Compound; Method; Remark; Result
KTa0.5Sb0.5O3/KNbO3 on SrTiO3(001); an ML model of a dielectric-dependent hybrid + SOC; this method failed a lab check; conduction band step from KTa0.5Sb0.5O3 to KNbO3 -1.97 eV
LaScO3/SrHfO3 heterojunction, pseudomorphic on BiScO3(001); an ML model of a dielectric-dependent hybrid + SOC; this method failed a lab check; conduction band step from LaScO3 to SrHfO3 -0.36 eV
Ca0.5Ba0.5TiO3/YScO3 heterojunction, pseudomorphic on PrScO3(001); an ML model of a dielectric-dependent hybrid + SOC; this method failed a lab check; conduction band step from Ba0.5Ca0.5TiO3 to YScO3 2.98 eV
Sr0.5Ba0.5TiO3/LaIn0.5Ga0.5O3 heterojunction, pseudomorphic on BaTiO3(001); an ML model of a dielectric-dependent hybrid + SOC; this method failed a lab check; conduction band step from Ba0.5Sr0.5TiO3 to LaGa0.5In0.5O3 1.70 eV
SrSnO3/PbTi0.25Zr0.75O3 heterojunction, pseudomorphic on SrHfO3(001); an ML model of a dielectric-dependent hybrid + SOC; this method failed a lab check; conduction band step from SrSnO3 to PbZr0.75Ti0.25O3 0.54 eV
Na0.5K0.5SbO3/SrTiO3 heterojunction, pseudomorphic on AgNbO3(001); an ML model of a dielectric-dependent hybrid + SOC; this method failed a lab check; conduction band step from K0.5Na0.5SbO3 to SrTiO3 2.11 eV
NaTaO3/Ba0.5Pb0.5TiO3 on Ba0.5Sr0.5TiO3(001); an ML model of a dielectric-dependent hybrid + SOC; this method failed a lab check; conduction band step from NaTaO3 to Ba0.5Pb0.5TiO3 -0.56 eV
PbGeO3/NaNbO3 heterojunction, pseudomorphic on PbTiO3(001); an ML model of a dielectric-dependent hybrid + SOC; this method failed a lab check; conduction band step from PbGeO3 to NaNbO3 1.62 eV